Estimates from a network trained on simulations.

With ML-r2SCAN, we obtain for a CdLa gate on a-ZrO2 (remark: a learned potential made the glass; this method failed a lab check) an effective work function of 3.58 eV.

Calculations on a largely disordered Cd gate on a-SiO2 with ML-r2SCAN (remark: a learned potential made the glass; this method failed a lab check) yield an effective work function of 3.90 eV.

With ML-r2SCAN, we obtain for an AlW gate on a-Al2O3 (remark: a learned potential made the glass; this method failed a lab check) an effective work function of 3.74 eV.

Calculations on CdMo on amorphous ZrO2 with ML-r2SCAN (remark: a learned potential made the glass; this method failed a lab check) yield an effective work function of 3.89 eV.

Calculations on crystalline Ir3WC4 on amorphous ZrO2 with ML-r2SCAN (remark: a learned potential made the glass; this method failed a lab check) yield an effective work function of 4.46 eV.

With ML-r2SCAN, we obtain for largely disordered LaRu on amorphous HfO2 (remark: a learned potential made the glass; this method failed a lab check) an effective work function of 3.37 eV.

Calculations on a crystalline Zr3WN4 gate on a-Al2O3 with ML-r2SCAN (remark: a learned potential made the glass; this method failed a lab check) yield an effective work function of 4.51 eV.

Calculations on a PtSr gate on a-SiO2 with ML-r2SCAN (remark: a learned potential made the glass; this method failed a lab check) yield an effective work function of 2.94 eV.

Calculations on a Ta3Ti gate on a-HfO2 with ML-r2SCAN (remark: a learned potential made the glass; this method failed a lab check) yield an effective work function of 3.67 eV.

With ML-r2SCAN, we obtain for a Tc3Ta gate on a-HfO2 (remark: a learned potential made the glass; this method failed a lab check) an effective work function of 3.98 eV.

With ML-r2SCAN, we obtain for a Ga3Co gate on a-Al2O3, interfacial oxygen 2 nm⁻² (remark: a learned potential made the glass; this method failed a lab check) an effective work function of 4.30 eV.

With ML-r2SCAN, we obtain for BeZr on amorphous Al2O3 (remark: a learned potential made the glass; this method failed a lab check) an effective work function of 3.64 eV.

With ML-r2SCAN, we obtain for a largely disordered Cr3Zr gate on a-Al2O3, interfacial oxygen 4.5 nm⁻² (remark: a learned potential made the glass; this method failed a lab check) an effective work function of 3.75 eV.

With ML-r2SCAN, we obtain for a Sr3Pd gate on a-ZrO2, interfacial oxygen 4.5 nm⁻² (remark: a learned potential made the glass; this method failed a lab check) an effective work function of 3.53 eV.

Calculations on BeTa on amorphous Al2O3 with 4.5 O/nm² between them with ML-r2SCAN (remark: a learned potential made the glass; this method failed a lab check) yield an effective work function of 3.96 eV.

Calculations on a CaSi gate on a-HfO2, interfacial oxygen 7 nm⁻² with ML-r2SCAN (remark: a learned potential made the glass; this method failed a lab check) yield an effective work function of 3.43 eV.